Estimates from a network trained on simulations:

With ML-r²SCAN+rVV10, we obtain for C19H18P2 (P-1) a ΔHf of 0.01 eV atom⁻¹.
Calculations on hexagonal Ti2AlC(0001) on a tetragonal CuAlSe2(103) substrate with ML-r²SCAN+rVV10 with HSE06 band edges (remark: this method failed a lab check) yield a barrier height ΦBn of 0.99 eV.
Calculations on the (212) surface of NbBeSi2 (P4/mmm) with ML-PBEsol yield an electron work function of 4.46 eV.
With ML-r2SCAN, we obtain for HfN5Sc4 (#71) a bulk modulus B of 228 GPa.
Calculations on O vacancy migration in Ir2O6Ti (#136) (path: the easiest) with ML-r²SCAN on a learned potential's paths yield a diffusion barrier of 2.27 eV.
With ML-r2SCAN, we obtain for Al3Sc5Y (#193) an estimated energy gap of 0.00 eV.
Calculations on BaMn2O7Tb2 (#12) with ML-r²SCAN+U yield a rigidity modulus of 78 GPa.
With ML-r2SCAN, we obtain for GaSi on amorphous ZrO2 (remark: a learned potential made the glass; this method failed a lab check) an EWF of 3.90 eV.
With ML-r2SCAN, we obtain for chlorothionite (Cl2CuK2O4S) a hole effective mass of 5.7 m_e.
With ML-r²SCAN+rVV10 with HSE06 band edges, we obtain for Ir(111)/monolayer PtS2 (remark: this method failed a lab check) a barrier height ΦBn of 1.27 eV.
With ML-HSE06, we obtain for C12H12Br2Cl2CuO2 (#2) an estimated energy gap of 3.03 eV.
Calculations on P3121 Se(10-10) on Fddd TiSi2(111) with ML-r²SCAN+rVV10 (remark: this method failed a lab check) yield an interfacial work of separation of 1.20 J m⁻².
With ML-r²SCAN+rVV10, we obtain for cubic YNiBi(110) on top of cubic AlAs(110) (remark: this method failed a lab check) an interfacial work of separation of 1.33 J m⁻².
Calculations on S on N's site in Na6WN4 (P42/nmc) (in the growth that favours it most) with ML-r²SCAN with HSE06 band edges (remark: further charges may be stable) yield a defect formation energy E^f for a mid-gap Fermi level of 1.59 eV.
Calculations on glassy Si0.63P0.23Al0.14O2.045 with ML-r²SCAN+rVV10 (remark: a learned potential made the glass) yield a Young modulus of 64 GPa.
With ML-r2SCAN, we obtain for Ac2Ca3O18Rh4Zr3 (#42) a clamped-ion permittivity ε∞ computed with the r2SCAN functional of 6.26.